Neither calculated nor measured, every value below is a machine-learned model's estimate of what the named method would find. Some random noise has been added.

Our surrogate HSE06 estimate of the binding energy (drop in energy from two distant neutral defects to one neutral pair) for SiGe, ordered as zinc blende (the real alloy is random) with the Si monovacancy sitting right next to Sr substituting for Ge is 2.82 eV.
The interstitial trapping energy (energy before capture minus energy after, neutral charge states throughout) that surrogate HSE06 assigns to a vacant site bordered by three S in substitutional positions in germanium after capturing the H_i defect is 2.07 eV.
Going by surrogate HSE06, the sequential binding energy (energy with which the preformed neutral cluster holds one further neutral interstitial) for a vacancy whose nearest neighbours include three S in Ge (Fd-3m) with the F interstitial attached should be about 2.2 eV.
As for Li at an interstitial site with one S atom in place of a host Si atom as its nearest neighbour in silicon, the neutral-pair binding energy (positive when the pair is more stable than its separate neutral parts) with surrogate HSE06 comes out at 0.7 eV.
For the 1NN complex of a substitutional Re atom with La on a host lattice site in germanium, the pair stabilization energy (energy saved by combining two neutral defects into a neutral complex) at the surrogate HSE06 level of theory is 2.04 eV.
Here the pair binding energy (energy of the isolated neutral defects minus that of the neutral pair) for a substitutional Se atom paired with one Ta atom in place of a host Ge atom at nearest-neighbour distance in germanium is given by surrogate HSE06 as 1.45 eV.
The surrogate HSE06 data give the capture energy (drop in energy on adding one neutral interstitial to the neutral cluster) for one Mo atom in an interstitial position held at the vacancy-dopant cluster As2V in Ge (Fd-3m) as 3.2 eV.
This section concerns a dopant-vacancy complex of composition InV in germanium with a single Ta interstitial attached, whose sequential binding energy (energy with which the preformed neutral cluster holds one further neutral interstitial) in surrogate HSE06 is about 2.6 eV.
The surrogate HSE06 functional places the interstitial binding energy (relative to the existing neutral cluster and a distant neutral interstitial, positive if bound) for interstitial Mn attached to a dopant-vacancy complex of composition Bi3V in Si (Fd-3m) at 1.5 eV.
Surrogate HSE06 puts the pair binding strength (energy by which the neutral pair lies below its separate neutral constituents) for Cu on a host lattice site and the Fe_i defect side by side in Si (Fd-3m) at 1.8 eV.
The surrogate HSE06 functional places the binding energy (cost of moving the two defects far apart, all species neutral) for one Ta atom in an interstitial position next to Se at a site normally held by Si in silicon at 1.0 eV.
The surrogate HSE06 functional places the neutral binding energy (referenced to the two isolated neutral defects, positive if pairing is favoured) for a single H interstitial and substitutional Cr on the Ge site side by side in SiGe (F-43m) at about 2.5 eV.
Question: For one Cu atom in an interstitial position trapped by a vacancy whose nearest neighbours include three S in germanium, what is the interstitial detachment energy (cost of moving the added interstitial far from the cluster, all species neutral) in surrogate HSE06? Answer: 1.6 eV.
Q: What is the surrogate HSE06 incremental binding energy (separate cluster and interstitial minus the combined complex, all neutral) for the Bi4V cluster in silicon with an extra Al atom between lattice sites attached? A: 1.5 eV.
[surrogate HSE06] The neutral-pair binding energy for one Nb atom in place of a host Si atom immediately neighbouring Sc substituting for Ge in SiGe, ordered as zinc blende (the real alloy is random) is 3.24 eV.
Checked the surrogate HSE06 binding energy (separated minus paired, all defects neutral) for one Au atom in an interstitial position with F at a site normally held by Ge as its nearest neighbour in SiGe (F-43m) and got 3.20 eV.
Result for a single Au atom replacing Ge and an extra Hf atom between lattice sites side by side in Ge, surrogate HSE06 level, pair binding strength (energy by which the neutral pair lies below its separate neutral constituents): 1.7 eV.
